Ga3O7Sb (space group #8) was studied in ML-r²SCAN shifted to the HSE06 gap, where its long-wavelength limit of the optical refractive index n∞ equals 1.85.

Within ML-r²SCAN+rVV10 shifted to the HSE06 gap, Ag6TaNbSe8 (space group P-4m2) is found to have a long-wavelength limit of the optical refractive index n∞ of 2.41.

Within ML-r²SCAN+U shifted to the HSE06 gap, MoNbO6Sn (space group #102) is found to have a long-wavelength limit of the optical refractive index n∞ of 2.37.

Cl4IRb5 (space group #71) was studied in ML-r²SCAN+rVV10 shifted to the HSE06 gap, where its long-wavelength limit of the optical refractive index n∞ equals 1.578.

Within ML-r²SCAN+rVV10 shifted to the HSE06 gap, C12H8CdN2O5 (space group #62) is found to have a long-wavelength limit of the optical refractive index n∞ of 1.81.

O6Pb2PtSn (space group #164) was studied in ML-r²SCAN+U shifted to the HSE06 gap, where its long-wavelength limit of the optical refractive index n∞ equals 2.42.

Within ML-r²SCAN+rVV10 shifted to the HSE06 gap, Si18H18W3S3O10 (space group P-1) is found to have a long-wavelength limit of the optical refractive index n∞ of 2.12.

K2LaUTe4 (space group P2/m) was studied in ML-r²SCAN+rVV10 shifted to the HSE06 gap, where its long-wavelength limit of the optical refractive index n∞ equals 2.55.